Estimated by a model fitted to DFT

{"compound": "α-Al2O3", "space_group": "R-3c", "system": "nearest-neighbour pair of the Fe interstitial and the Nb_Al substitutional defect", "method": "ML-predicted HSE06", "binding energy (positive if they attract) (between neutral defects) [eV]": 1.01}
{"compound": "monoclinic HfO2", "space_group": "P21/c", "system": "single P atom replacing O directly beside substitutional Re on the Hf site", "method": "estimated HSE06", "binding energy (positive if they attract) (P_O(-1) + Re_Hf(0) → P_O–Re_Hf(-1)) [eV]": 0.9}
{"compound": "anatase (TiO2)", "system": "Si-on-Ti substitution directly beside a single Al atom replacing Ti", "method": "estimated HSE06", "binding energy when E_F lies at the conduction band's bottom [eV]": 0.19}
{"compound": "InGaZnO4", "space_group": "P2/m", "system": "Ti_In substitutional defect immediately neighbouring the Si_Ga substitutional defect, an ordered alloy", "method": "ML-estimated HSE06", "energy gain upon Si_Ga(+1) + Ti_In(+1) → Si_Ga–Ti_In(+2) [eV]": -0.21}
{"compound": "Hf0.5Zr0.5O2 in hafnia's polar orthorhombic form, with Hf and Zr in alternate (001) planes", "system": "complex of substitutional Ta on the Hf site and substitutional As on the O site at nearest-neighbour separation", "method": "surrogate HSE06", "complex binding energy with E_F at mid-gap [eV]": 0.71}
{"compound": "silicon", "system": "C_i defect directly beside a single Cu interstitial", "method": "estimated HSE06", "binding energy associated with C_i(0) + Cu_i(+1) → C_i–Cu_i(+1) [eV]": 0.81}
{"compound": "bixbyite Y2O3", "system": "extra O atom between lattice sites and one Mo atom in place of a host Y atom on neighbouring sites", "method": "surrogate HSE06", "fixed-charge binding energy (q = +3) [eV]": 0.22}
{"compound": "4H-SiC", "space_group": "P63mc", "system": "Mg on Si's site next to interstitial Ni", "method": "ML-HSE06", "binding energy (positive if they attract) (Mg_Si(-1) + Ni_i(+1) → Mg_Si–Ni_i(0)) [eV]": 1.97}
{"compound": "α-quartz SiO2", "system": "nearest-neighbor pair of an I atom occupying an O site and Be at a Si site", "method": "ML-estimated HSE06", "binding energy of the +3 complex [eV]": 5.33}
{"compound": "α-SnO", "space_group": "P4/nmm", "system": "Fe_Sn-K_Sn pair", "method": "surrogate HSE06", "pair binding energy at total charge -1 [eV]": 0.16}
{"compound": "zinc-blende ZnSe", "system": "extra Na atom between lattice sites and the Ga_Zn substitutional defect side by side", "method": "estimated HSE06", "energy lowering upon pairing, Ga_Zn(-1) + Na_i(+1) → Ga_Zn–Na_i(0) [eV]": 0.62}
{"compound": "monoclinic ZrO2", "system": "one O atom in place of a host Zr atom adjacent to Si on the O sublattice", "method": "ML-estimated HSE06", "association energy for O_Zr(0) + Si_O(+1) → O_Zr–Si_O(+1) [eV]": 5.2}
{"compound": "zinc-blende GaAs", "system": "As at an interstitial site directly beside the Nb_Ga substitutional defect", "method": "ML-predicted HSE06", "pair binding energy (Nb_Ga(0) + As_i(0) → Nb_Ga–As_i(0)) [eV]": 1.13}
{"compound": "wurtzite AlN", "system": "C on N's site next to Sn on Al's site", "method": "ML-estimated HSE06", "reaction energy gain for C_N(+3) + Sn_Al(+1) → C_N–Sn_Al(+4) [eV]": -0.3}
{"compound": "molybdenite (MoS2)", "space_group": "P63/mmc", "system": "1NN complex of F occupying one S site with a single Co interstitial", "method": "estimated HSE06", "energy gain upon F_S(-1) + Co_i(0) → F_S–Co_i(-1) [eV]": 0.74}
{"compound": "hafnon, HfSiO4", "system": "P in place of one Si atom beside C at an O site", "method": "surrogate HSE06", "pair binding energy (C_O(+6) + P_Si(+1) → C_O–P_Si(+7)) [eV]": -2.03}